- AlAs$_{3}$Ir$_{7}$Y$_{2}$ (No. 119): ML-DFT (r2SCAN) cohesive energy with spin-orbit coupling 5.7 eV/atom
- Fe$_{4}$Rh$_{2}$Y$_{3}$ (No. 12): ML-r2SCAN+rVV10 bulk over shear modulus 2.9
- ScAl3CrIn (P4/mmm): ML-DFT (r2SCAN) colour CIELAB (L*) 79
- BrF$_{2}$GeK (No. 11): ML-r2SCAN+rVV10 gap slope with pressure -71 meV/GPa
- Ga$_{2}$In$_{4}$S$_{9}$ (No. 6): ML-r2SCAN shifted to the HSE06 gap birefringence at 589 nm 0.07
- Mo$_{2}$Si$_{2}$Zn (No. 127): ML-DFT (r2SCAN) interband ε2 (0.75 eV) 24
- Ga$_{2}$SnTe$_{4}$ (No. 111): ML-r2SCAN+rVV10 permittivity at 633 nm (ε1) 12
- CaMnV2O7 (P21/c), (001) surface: ML-r2SCAN+U estimated gap at face 1.7 eV